{"formula": "Y (0001) on a ScN (001) (rock salt structure) substrate", "xc": "ML-r²SCAN+rVV10 with HSE06 band edges", "φ_Bn [eV]": -0.48}
{"formula": "W (110) on a BaO-terminated BaZrO3 (001) (cubic perovskite structure) substrate", "xc": "ML-r²SCAN+rVV10 with HSE06 band edges", "φ_Bn [eV]": 0.88}
{"formula": "Ir (001) on a Ta3N5 (011) (pseudobrookite structure) substrate", "xc": "ML-r²SCAN+rVV10 with HSE06 band edges", "φ_Bn [eV]": 0.54}
{"formula": "Ag (111) on a MgF2 (101) (rutile structure) substrate", "xc": "ML-r²SCAN+rVV10 with HSE06 band edges", "φ_Bn [eV]": 3.12}
{"formula": "Pd (001) on a Si3N4 (0001) (α-silicon nitride structure) substrate", "xc": "ML-r²SCAN+rVV10 with HSE06 band edges", "φ_Bn [eV]": 4.35}
{"formula": "Ta(110) on LiNbO3(11−20) (lithium niobate structure)", "xc": "ML-r²SCAN+rVV10 with HSE06 band edges", "φ_Bn [eV]": 0.77}
{"formula": "NiAl(110) on Sr-ended SrZrO3(101) (orthorhombic perovskite structure)", "xc": "ML-r²SCAN+rVV10 with HSE06 band edges", "φ_Bn [eV]": 1.29}
{"formula": "Ga (010) on a KCl (001) (rock salt structure) substrate", "xc": "ML-r²SCAN+rVV10 with HSE06 band edges", "φ_Bn [eV]": 3.62}
{"formula": "Zn (0001) on an In2O3 (11−20) (corundum structure) substrate", "xc": "ML-r²SCAN+rVV10 with HSE06 band edges", "φ_Bn [eV]": -0.59}
{"formula": "Sb (0001) on a Sr-terminated SrZrO3 (101) (orthorhombic perovskite structure) substrate", "xc": "ML-r²SCAN+rVV10 with HSE06 band edges", "φ_Bn [eV]": 3.15}
{"formula": "TiN (001) on a CaMoO4 (001) (scheelite structure) substrate", "xc": "ML-r²SCAN+rVV10 with HSE06 band edges", "φ_Bn [eV]": 0.34}
{"formula": "Zn (0001) on a Zr-terminated CaZrO3 (010) (orthorhombic perovskite structure) substrate", "xc": "ML-r²SCAN+rVV10 with HSE06 band edges", "φ_Bn [eV]": 2.07}